Machine-learning estimates for real and hypothetical materials (not first-principles results).

Calculations on MoC (101̄0) (P6̄m2) on an Ag₃PSe₄ (010) (Pmn2₁) substrate with ML-r2SCAN+rVV10 with HSE06 band edges (remark: this method failed a lab check) yield an n-type barrier height of 0.6 eV.

Calculations on MnNbO₃F (P2₁/m, No. 11) with ML-r2SCAN+U yield an E_f of -2.8 eV per atom.

Calculations on MgAl₂C₂ (101̄1) (P3̄m1) deposited on CaO (100) (Fm3̄m) with ML-r2SCAN+rVV10 (remark: this method failed a lab check) yield a work of separation W_sep of 1.0 J/m².

Calculations on an amorphous SiO₂–HfO₂ dielectric stack incorporating a layer of Ba–Pa–O with cation fractions of 50% Ba and 50% Pa with ML-r2SCAN (remark: a learned potential made the glass; this method failed a lab check; the HfO2 is largely crystalline) yield a ΔVth of -0.69 V.

Calculations on Cs₂RbTlCl₆ (Fm3̄m, No. 225) with ML-r2SCAN+rVV10 yield an electron effective mass m* of 0.7 m_e.

Calculations on the KNaCdP₂O₇ (001) surface (P2₁/c, No. 14) (from the bulk band edges) with ML-r2SCAN yield a VBM depth below vacuum of 6.7 eV.

Calculations on TiN (001) on AlF₃ (112̄0) (rhombohedral trifluoride structure) with ML-r2SCAN+rVV10 with HSE06 band edges yield an n-type barrier height of 1.5 eV.

Calculations on the (110) surface of Lu2Pd2Sn (P4/mbm) with an ML model of the study of adsorption in HSE06+D4 (starting from r2SCAN's structures) yield a H adsorption energy (HSE06+D4) of -0.7 eV.

Calculations on TlLaPa2O8 (I-4) with ML-r2SCAN yield an E_f of -3.2 eV per atom.

With ML-r2SCAN, we obtain for melt-quenched amorphous Ca₆Te₃₁Se₆₃ (remark: a learned potential made the glass) a static dielectric constant of 19.

Calculations on Fr₃CsIn₄SbS₃I₂ (I4̄m2, No. 119) with ML-r2SCAN+rVV10 yield an incompressibility of 21 GPa.

Calculations on the KNdMnS₃ (010) surface (Cmcm, No. 63) with ML-r2SCAN+rVV10 (remark: 4f levels left out) yield a VBM depth below vacuum of 3.5 eV.

Calculations on Al₂GaAs₃ (I4̄m2, No. 119) with ML-r2SCAN+rVV10 yield an isotropic average of the lattice thermal conductivity tensor at 300 K without isotopic disorder (phonon Boltzmann equation, r2SCAN meta-GGA) of 45 W/(m·K).

Calculations on the monolayer PtTe₂/Re (0001) interface with ML-r2SCAN+rVV10 with HSE06 band edges (remark: this method failed a lab check) yield an n-type barrier height of 0.9 eV.

With ML-r2SCAN and HSE06, we obtain for Rb2Ba(H2P2O7)2·2H2O (P-1) a static dielectric constant of 6.0.

Calculations on SrNiVO(NbO₄)₂ (Pnma, No. 62) with ML-HSE06 yield a high-frequency dielectric constant of 4.3.

Calculations on diffusion of interstitial fluorine in LiNiAcF₆ (P312, No. 149) (ion charge: -1, path: the easiest) with ML-r2SCAN+U on a learned potential's paths yield a barrier height for migration of 0.4 eV.

With ML-r2SCAN and r2SCAN+rVV10, we obtain for CsTaCuAg₅S₆ (P2₁2₁2₁, No. 19) a high-frequency dielectric constant of 5.7.

Calculations on melt-quenched amorphous Si₀.₇₆Ga₀.₂₄O₁.₆₁₁N₀.₁₇₉ with ML-r2SCAN (remark: a learned potential made the glass) yield a ΔEf of -2.6 eV per atom.

With ML-r2SCAN, we obtain for melt-quenched amorphous Sn₁₆Te₅₅S₂₉ (remark: a learned potential made the glass) a static dielectric constant of 28.

Calculations on melt-quenched amorphous Sr₀.₅₆Si₀.₄₄O₁.₁₃₉N₀.₂₀₁ with ML-r2SCAN (remark: a learned potential made the glass) yield a ΔEf of -2.9 eV per atom.

Calculations on KRbSi₂Rh₂ (P3̄m1, No. 164) with ML-r2SCAN yield an intrinsic resistivity at 300 K of 20 uOhm cm.

Calculations on amorphous Al60Sc40 oxide with ML-r2SCAN (remark: a learned potential made the glass) yield a predicted bandgap with tail states of 4.1 eV.

With ML-r2SCAN, we obtain for IrPdSb3 (P-6c2) a Drude plasma frequency of 4.3 eV.

Calculations on monolayer InSe on Hf(0001) with ML-r2SCAN+rVV10 yield an unrelaxed W_sep of 4.6 J/m².

With ML-r2SCAN, we obtain for Na4Zn2AgBr9 (Cc) a static dielectric constant of 6.5.

With ML-r2SCAN+rVV10, we obtain for the HgGaAsS (011̄8) surface (R3m, No. 160) an E_surf of 0.6 J/m².

Calculations on the C₁₆H₁₀N₄O₂ (011) surface (P1̄, No. 2) (from the bulk band edges) with ML-HSE06 yield a VBM depth below vacuum of 6.3 eV.

With ML-r2SCAN, we obtain for an amorphous SiO₂–HfO₂ dielectric stack incorporating a layer of Ce–Ge–O with cation fractions of 50% Ce and 50% Ge (remark: a learned potential made the glass; this method failed a lab check; the HfO2 is largely crystalline) a ΔVth of -0.40 V.

With ML-r2SCAN, we obtain for Co₄₇Al₁₆Si (P312, No. 149) a modulus of elasticity in shear of 82 GPa.

With ML-r2SCAN, we obtain for the CrNi₃Pt₄ (001) surface (I4/mmm, No. 139) a DFT-r2SCAN CO adsorption energy of -1.8 eV.

With ML-r2SCAN, we obtain for amorphous Si54La43Al3 oxide (remark: a learned potential made the glass) a predicted bandgap with tail states of 4.6 eV.